## ordered Ga0.75Al0.25N [#8], nitrogen-site oxygen (O_{N})
ML-r2SCAN with HSE06 band edges results
remark: further charges may be stable
transition level above valence band (+1/0): 3.7 eV

## SiO2 [#154], silicon-site arsenic (As_{Si})
ML-r2SCAN with HSE06 band edges results
remark: further charges may be stable
transition level above valence band (+1/0): 4.3 eV